Neural-network predictions for known or invented materials

ML-DFT-r2SCAN run on orthorhombic AgCuLa2 (001) surface in Amm2 finished: E_ads(F) from r2SCAN = -3.04 eV
ML-RPBE run on tetragonal Ni4Pd4Rh (107) surface in I4/mmm finished: N adsorption energy (RPBE) = 0.02 eV
ML-RPBE run on orthorhombic Au5Mg6Ni (131) surface in Cmmm finished: H adsorption energy (RPBE) = -0.19 eV
an ML model of the study of adsorption in HSE06+D4 (starting from r2SCAN's structures) run on tetragonal La2OSc2Si2 (100) surface in I4/mmm finished: OH adsorption energy (HSE06+D4) = -2.48 eV
ML-RPBE run on BaZnO2 in Pnma, (201) surface finished: OOH adsorption energy (RPBE) = 3.51 eV
ML-DFT-r2SCAN run on NiBeP in F-43m, (111) surface finished: r2SCAN E_ad(CH3) = 0.19 eV
an ML model of the study of adsorption in HSE06+D4 (starting from r2SCAN's structures) run on V4Fe5Zn in P4/mmm, (102) surface finished: CO adsorption energy (HSE06+D4) = -2.69 eV
an ML model of the study of adsorption in HSE06 (starting from r2SCAN's structures) run on Sr4SiSe2 in P21/m, (101) surface finished: hydrogen adsorption energy calculated with the HSE06 hybrid functional = -0.61 eV